Ba4Sr2Pd in P-3
functional: ML-r2SCAN
intrinsic resistivity at 300 K: 85 μΩ-cm

Au<sub>2</sub>Rh<sub>2</sub>Bi<sub>4</sub>Ta in Pmmn, #59
functional: ML-PBEsol + SOC
intrinsic resistivity at 300 K: 62 μΩ-cm